{"compound": "K₂S", "space_group": "Fm3̄m", "system": "at a temperature of 300 K", "method": "ML-r2SCAN+rVV10", "lattice thermal conductivity in 100 nm grains [W/(m K)]": 3.16}
{"compound": "Sr3Si2GeO8", "space_group": "R3", "system": "at 300 K", "method": "ML-r2SCAN+U", "lattice thermal conductivity in 100 nm grains [W/(m K)]": 1.05}
{"compound": "Dy3NiAlS7", "space_group": "P63", "system": "at 300 K", "method": "ML-DFT-r2SCAN", "lattice thermal conductivity in 100 nm grains [W/(m K)]": 1.24}
{"compound": "RbTcO4", "space_group": "I41/a", "system": "at 300 K", "method": "ML-DFT-r2SCAN", "lattice thermal conductivity in 100 nm grains [W/(m K)]": 0.69}